formula  theory  remark  interface separation energy [J/m^2]
Pb(111) on LiTaO<sub>3</sub>(11−20) (lithium niobate structure)  ML-r²SCAN+rVV10  this method failed a lab check  0.40
Ba(110) on LaB<sub>6</sub>(111) (calcium hexaboride structure)  ML-r²SCAN+rVV10  this method failed a lab check  1.27
Cu(001) on CaCO3(10−14) (calcite structure)  ML-r²SCAN+rVV10  this method failed a lab check  0.63
Sn(100) on Nb<sub>2</sub>C(01−12) (anti-CdI2 structure)  ML-r²SCAN+rVV10  this method failed a lab check  2.75
Ni(001) on Sc<sub>2</sub>Si<sub>2</sub>O<sub>7</sub>(111) (thortveitite structure)  ML-r²SCAN+rVV10  this method failed a lab check  1.30
TiAl(101) on LaPO<sub>4</sub>(001) (monazite structure)  ML-r²SCAN+rVV10  this method failed a lab check  1.03
Re(0001) on TeO<sub>2</sub>(100) (paratellurite structure)  ML-r²SCAN+rVV10  this method failed a lab check  1.87
Ba(110) on B-terminated ReB<sub>2</sub>(0001) (rhenium diboride structure)  ML-r²SCAN+rVV10  this method failed a lab check  2.14
Pb(111) on C(0001) (graphite structure)  ML-r²SCAN+rVV10  this method failed a lab check  0.37
Au(001) on ThO<sub>2</sub>(111) (fluorite structure)  ML-r²SCAN+rVV10  this method failed a lab check  0.84
Bi(0001) on B-terminated TaB<sub>2</sub>(0001) (aluminium diboride structure)  ML-r²SCAN+rVV10  this method failed a lab check  0.82
CoAl(110) on PdSi(011) (MnP structure)  ML-r²SCAN+rVV10  this method failed a lab check  3.00
Pb(001) on SiO<sub>2</sub>(101) (α-cristobalite structure)  ML-r²SCAN+rVV10  this method failed a lab check  0.19
Ba(110) on Mg-terminated KMgF<sub>3</sub>(001) (cubic perovskite structure)  ML-r²SCAN+rVV10  this method failed a lab check  0.51
Mg(0001) on Li<sub>2</sub>SiO<sub>3</sub>(100) (lithium metasilicate structure)  ML-r²SCAN+rVV10  this method failed a lab check  0.31
Na(110) on VB(111) (CrB structure)  ML-r²SCAN+rVV10  this method failed a lab check  1.40
Au(001) on CaTiO<sub>3</sub>(001) (orthorhombic perovskite structure)  ML-r²SCAN+rVV10  this method failed a lab check  0.79
RuAl(110) on Y2Si2O7(111) (thortveitite structure)  ML-r²SCAN+rVV10  this method failed a lab check  1.07
Bi(0001) on Ru-terminated RuSi(111) (caesium chloride structure)  ML-r²SCAN+rVV10  this method failed a lab check  1.28
Sr(001) on Ru-terminated RuSi(111) (caesium chloride structure)  ML-r²SCAN+rVV10  this method failed a lab check  2.11
Fe(110) on LiTaO<sub>3</sub>(10−10) (lithium niobate structure)  ML-r²SCAN+rVV10  this method failed a lab check  1.58
Ir(001) on MoO<sub>2</sub>(−101) (tugarinovite structure)  ML-r²SCAN+rVV10  this method failed a lab check  2.32
Ag(111) on RuSi(110) (caesium chloride structure)  ML-r²SCAN+rVV10  this method failed a lab check  2.35
CuAu(101) on La2O3(0001) (A-type sesquioxide structure)  ML-r²SCAN+rVV10  this method failed a lab check  0.91